Cs₂HgO₂(110) (I4/mmm)/InP(100) (F-43m) by ML-r²SCAN+rVV10 with HSE06 band edges → valence offset (film less substrate) -1.6 eV
P63/mmc WSe2(0001) on I-42d CuGaS2(101), fit 2 by ML-r²SCAN+rVV10 with HSE06 band edges → valence offset (film less substrate) 0.5 eV
SiGe(110) (F-43m)/BaMg₂Bi₂(10-11) (P-3m1) by ML-r²SCAN+rVV10 with HSE06 band edges → valence offset (film less substrate) -0.3 eV
BAs(110) (F-43m)/Si₂N₂O(110) (Cmc2₁), coincidence cell 2 by ML-r²SCAN+rVV10 with HSE06 band edges → valence offset (film less substrate) 2.5 eV
Cs₂ZrCl₆(110) (Fm-3m)/MgMoN₂(0001) (P6₃/mmc) by ML-r²SCAN+rVV10 with HSE06 band edges → valence offset (film less substrate) -4.5 eV
BaZnOS(001) (Cmcm)/Cu₃NbS₄(110) (P-43m) by ML-r²SCAN+rVV10 with HSE06 band edges → valence offset (film less substrate) 0.2 eV
BeS(111)B (F-43m)/Rb₂PtS₂(011) (Immm) by ML-r²SCAN+rVV10 with HSE06 band edges → valence offset (film less substrate) -1.0 eV
P-3m1 La2O2S(0001) on P63/mmc MoSe2(0001) by ML-r²SCAN+rVV10 with HSE06 band edges → valence offset (film less substrate) -0.5 eV
RuP₂(010) (Pnnm)/ZnO(11-20) (P6₃mc) by ML-r²SCAN+rVV10 with HSE06 band edges → valence offset (film less substrate) 1.5 eV
Ca₃PN(110) (Pm-3m)/La₂O₃(0001) (P-3m1) by ML-r²SCAN+rVV10 with HSE06 band edges → valence offset (film less substrate) 3.7 eV
CsAu(100) (Pm-3m)/ZnRh₂O₄(100) (Fd-3m) by ML-r²SCAN+rVV10 with HSE06 band edges → valence offset (film less substrate) 0.5 eV
ZnAl₂Te₄(100) (I-4)/MgSe₂(110) (Pa-3) by ML-r²SCAN+rVV10 with HSE06 band edges → valence offset (film less substrate) 0.2 eV
MgPSe₃(0001) (R-3)/BaSnO₃(110) (Pm-3m) by ML-r²SCAN+rVV10 with HSE06 band edges → valence offset (film less substrate) 1.0 eV
GaP(110) (F-43m)/Ca₂SnO₄(101) (Pbam) by ML-r²SCAN+rVV10 with HSE06 band edges → valence offset (film less substrate) 2.3 eV
P42/mnm MgF2(101) on I4/mmm Sr4As2O(101) by ML-r²SCAN+rVV10 with HSE06 band edges → valence offset (film less substrate) -6.3 eV
Fd-3m La2Zr2O7(110) on P2/c InNbO4(110) by ML-r²SCAN+rVV10 with HSE06 band edges → valence offset (film less substrate) 0.4 eV
CdCN₂(11-20) (R-3m)/MgSiN₂(010) (Pna2₁) by ML-r²SCAN+rVV10 with HSE06 band edges → valence offset (film less substrate) 0.2 eV
SrCl₂(111) (Fm-3m)/CaAgAs(10-10) (P-62m) by ML-r²SCAN+rVV10 with HSE06 band edges → valence offset (film less substrate) -4.9 eV
Fm-3m BaTe(100) on Pm-3m BaSnO3(110) by ML-r²SCAN+rVV10 with HSE06 band edges → valence offset (film less substrate) 2.5 eV
CaS(100) (Fm-3m)/CdSnAs₂(110) (I-42d), coincidence cell 2 by ML-r²SCAN+rVV10 with HSE06 band edges → valence offset (film less substrate) -1.3 eV
SrZrO₃(001) (Pnma)/CaBr₂(110) (Pnnm) by ML-r²SCAN+rVV10 with HSE06 band edges → valence offset (film less substrate) -0.3 eV
LiRhO₂(0001) (R-3m)/CaAgAs(10-10) (P-62m) by ML-r²SCAN+rVV10 with HSE06 band edges → valence offset (film less substrate) -2.8 eV
Pm-3m KMgF3(100) on F-43m GaSb(100) by ML-r²SCAN+rVV10 with HSE06 band edges → valence offset (film less substrate) -5.8 eV
CeO₂(111) (Fm-3m)/NaN₃(01-12) (R-3m) by ML-r²SCAN+rVV10 with HSE06 band edges → valence offset (film less substrate) -0.8 eV
Fm-3m BaO(100) on Pm-3m BaSnO3(110) by ML-r²SCAN+rVV10 with HSE06 band edges → valence offset (film less substrate) 2.2 eV
AgCl(100) (Fm-3m)/ScN(100) (Fm-3m) by ML-r²SCAN+rVV10 with HSE06 band edges → valence offset (film less substrate) -1.2 eV
LuPO₄(100) (I4₁/amd)/Sr₂TiO₄(001) (I4/mmm) by ML-r²SCAN+rVV10 with HSE06 band edges → valence offset (film less substrate) -1.7 eV
AlAs(111)B (F-43m)/TeO₃(10-11) (R-3c) by ML-r²SCAN+rVV10 with HSE06 band edges → valence offset (film less substrate) 2.7 eV
NdBO₃(100) (Pnma)/BeO(0001)A (P6₃mc) by ML-r²SCAN+rVV10 with HSE06 band edges (remark: 4f levels left out) → valence offset (film less substrate) 0.6 eV
RbBr(110) (Fm-3m)/LaAlO₃(110) (Pm-3m) by ML-r²SCAN+rVV10 with HSE06 band edges → valence offset (film less substrate) -0.3 eV
ZnSe(110) (F-43m)/CaAl₄O₇(110) (C2/c), coincidence cell 2 by ML-r²SCAN+rVV10 with HSE06 band edges → valence offset (film less substrate) 2.2 eV
Fm-3m SrF2(111) on P-31m InSiTe3(0001) by ML-r²SCAN+rVV10 with HSE06 band edges → valence offset (film less substrate) -4.0 eV